Values estimated by a neural network for real and hypothetical materials (not calculations)

an ML model of a dielectric-dependent hybrid + SOC run on junction between β-AlGaO3 and β-AlIn0.25Ga0.75O3 grown on β-Ga2O3(010) (remark: this method failed a lab check) finished: valence-band edge of the first layer above that of the second layer = 0.08 eV
an ML model of the study of adsorption in HSE06+D4 (starting from r²SCAN's structures) run on Gd2TaO5 in P63/mmc, (11-24) surface finished: energy of adsorption of hydrogen from D4-corrected HSE06 = -0.77 eV